Approximate values: calculated results with some random noise added.

The approximate HSE06 + SOC value of the conduction-band offset (Al0.75Ga0.25As0.25Sb0.75 minus In0.375Al0.625As0.6875Sb0.3125) for the In0.375Al0.625As0.6875Sb0.3125/Al0.75Ga0.25As0.25Sb0.75 heterojunction, (001) orientation, at the in-plane lattice constant of InP is about 0.1 eV.
With approximate r²SCAN+rVV10 with HSE06 band edges, the conduction-band offset (GaN minus WSe2) for cubic GaN(111)A on a hexagonal WSe2(0001) substrate is about 1.50 eV.
Within approximate r²SCAN+rVV10 with HSE06 band edges, the valence-band offset (GaN minus PbSe) for cubic GaN(110) on a cubic PbSe(110) substrate comes to about -1.39 eV.
Using approximate HSE06 + SOC, we find that the ΔE_seg (bulk reference) for a substitutional gallium impurity at the a-Ti0.33(Si,Ge)0.67-on-Si0.5Ge0.5 contact (sample 2, atomic plane 2, Si site 1, first shell of 2 Ge and 2 Si) is 0.04 eV.
Question: For Ti on Hf's site next to interstitial N in monoclinic HfO2 (P21/c) (remark: Ti_Hf–N_i can rearrange into a lower defect; N_i can rearrange into a lower defect), what is the pairing energy (energy released on pairing) for neutral pair from neutral constituents in approximate DFT-HSE06? Answer: about 0.02 eV.
Density functional theory with approximate DFT-HSE06 puts the impurity segregation energy (interface minus bulk In0.5Ga0.5As) for interstitial H at the In0.5Al0.5As/In0.5Ga0.5As(001) interface (areal density 1.44 × 10¹⁴ cm⁻²) at 0.0 eV.
When Im-3m W(111) on P63/mmc MoSe2(0001) (remark: this method failed a lab check: a barrier's change between two metals on one substrate) is treated with approximate r²SCAN+rVV10 with HSE06 band edges, the hole Schottky barrier is about 1.15 eV.
The entry for N migration by the vacancy mechanism in BeO (P63mc, wurtzite, on O's site, paired with a vacancy of O, charge -1) (remark: At the highest saddle the closed shell isn't the lowest electronic state) records the approximate DFT-r2SCAN highest saddle-point energy for solute jumps as 4.93 eV.
